Y₂CdTe₄ (P2₁/m), calculated at 300 K by ML-r2SCAN+rVV10 → lattice thermal conductivity at a grain size of 100 nm 0.95 W m⁻¹ K⁻¹
potassium hexafluoronickelate(IV) (Fm3̄m), calculated at 300 K by ML-r2SCAN+U → lattice thermal conductivity at a grain size of 100 nm 1.22 W m⁻¹ K⁻¹
double perovskite calcium magnesium tungstate, calculated at 300 K by ML-r2SCAN meta-GGA → lattice thermal conductivity at a grain size of 100 nm 3.54 W m⁻¹ K⁻¹
K₂HgO₂ (P2₁/c), calculated at 300 K by ML-r2SCAN+U → lattice thermal conductivity at a grain size of 100 nm 1.33 W m⁻¹ K⁻¹
SrGa(BO3)F2 (P63/m), at 300 K by ML-r2SCAN meta-GGA → lattice thermal conductivity at a grain size of 100 nm 1.47 W m⁻¹ K⁻¹
NaNiP₃O₉ (R3), calculated at 300 K by ML-r2SCAN+U → lattice thermal conductivity at a grain size of 100 nm 2.83 W m⁻¹ K⁻¹
K₄Na₂TeO₆ (P2₁/c), calculated at 300 K by ML-r2SCAN meta-GGA → lattice thermal conductivity at a grain size of 100 nm 1.21 W m⁻¹ K⁻¹
PbTiO₄ (I4₁/a), calculated at 300 K by ML-r2SCAN meta-GGA → lattice thermal conductivity at a grain size of 100 nm 2.96 W m⁻¹ K⁻¹
Ba₅Bi₂O₁₀ (Cc), calculated at 300 K by ML-r2SCAN meta-GGA → lattice thermal conductivity at a grain size of 100 nm 0.69 W m⁻¹ K⁻¹
Ba₂CuZn₂P₃ (P6₃/mmc), calculated at 300 K by ML-r2SCAN meta-GGA → lattice thermal conductivity at a grain size of 100 nm 2.53 W m⁻¹ K⁻¹
K₆MnS₄ (P6₃mc), calculated at 300 K by ML-r2SCAN+rVV10 → lattice thermal conductivity at a grain size of 100 nm 0.99 W m⁻¹ K⁻¹
K₅Sm₄Si₄O₁₆F (I4̄), calculated at 300 K by ML-r2SCAN meta-GGA → lattice thermal conductivity at a grain size of 100 nm 1.73 W m⁻¹ K⁻¹
Zn₂BSbO₆ (R3), calculated at 300 K by ML-r2SCAN meta-GGA → lattice thermal conductivity at a grain size of 100 nm 3.31 W m⁻¹ K⁻¹
Na4Cr3Hf3O12I (P-43n), at 300 K by ML-r2SCAN meta-GGA → lattice thermal conductivity at a grain size of 100 nm 2.84 W m⁻¹ K⁻¹
CaYNiFeO₆ (Pc), calculated at 300 K by ML-r2SCAN+U+rVV10 → lattice thermal conductivity at a grain size of 100 nm 3.17 W m⁻¹ K⁻¹
Ni(SO4)2 (R3), at 300 K by ML-r2SCAN+U → lattice thermal conductivity at a grain size of 100 nm 1.26 W m⁻¹ K⁻¹
Ca₃Ag₂O₈ (Cmce), calculated at 300 K by ML-r2SCAN meta-GGA → lattice thermal conductivity at a grain size of 100 nm 3.76 W m⁻¹ K⁻¹
Mo₂Si₂O₇ (Fdd2), calculated at 300 K by ML-r2SCAN+U → lattice thermal conductivity at a grain size of 100 nm 5.1 W m⁻¹ K⁻¹
Co2GaBiO6 (R3), at 300 K by ML-r2SCAN+U → lattice thermal conductivity at a grain size of 100 nm 4.4 W m⁻¹ K⁻¹
BaLa₂TiO₆ (P2₁/c), calculated at 300 K by ML-r2SCAN meta-GGA → lattice thermal conductivity at a grain size of 100 nm 1.45 W m⁻¹ K⁻¹
CdCuSi₆P₄Se₄ (P2₁/m), calculated at 300 K by ML-r2SCAN meta-GGA → lattice thermal conductivity at a grain size of 100 nm 2.10 W m⁻¹ K⁻¹
Ca₃Mg₂Fe(CO₃)₆ (P1̄), calculated at 300 K by ML-r2SCAN+U → lattice thermal conductivity at a grain size of 100 nm 3.53 W m⁻¹ K⁻¹
RaTiO₃ (Pbcn), calculated at 300 K by ML-r2SCAN meta-GGA → lattice thermal conductivity at a grain size of 100 nm 2.49 W m⁻¹ K⁻¹
PbNiF₆ (R3̄), calculated at 300 K by ML-r2SCAN meta-GGA → lattice thermal conductivity at a grain size of 100 nm 4.21 W m⁻¹ K⁻¹
Cu₂CdSnTe₃Si (Cmmm), calculated at 300 K by ML-r2SCAN+rVV10 → lattice thermal conductivity at a grain size of 100 nm 1.04 W m⁻¹ K⁻¹
Li₃Sb₂RhS₄ (P2₁), calculated at 300 K by ML-r2SCAN meta-GGA → lattice thermal conductivity at a grain size of 100 nm 1.44 W m⁻¹ K⁻¹
Sc₂Tl₄O₉ (P3̄c1), calculated at 300 K by ML-r2SCAN meta-GGA → lattice thermal conductivity at a grain size of 100 nm 2.58 W m⁻¹ K⁻¹
Y₂MgSe₄ spinel, calculated at 300 K by ML-r2SCAN+rVV10 → lattice thermal conductivity at a grain size of 100 nm 2.93 W m⁻¹ K⁻¹
Ag₂AuGaF₆ (Pbcm), calculated at 300 K by ML-r2SCAN meta-GGA → lattice thermal conductivity at a grain size of 100 nm 1.01 W m⁻¹ K⁻¹
Mn₃AlNi₈S₄O₉ (P1̄), calculated at 300 K by ML-r2SCAN meta-GGA → lattice thermal conductivity at a grain size of 100 nm 2.77 W m⁻¹ K⁻¹
Nb₂Sb₃O₇F₁₁ (Pmc2₁), calculated at 300 K by ML-r2SCAN meta-GGA → lattice thermal conductivity at a grain size of 100 nm 1.70 W m⁻¹ K⁻¹
Ra5Au2O8 (I4/mmm), at 300 K by ML-r2SCAN meta-GGA → lattice thermal conductivity at a grain size of 100 nm 1.71 W m⁻¹ K⁻¹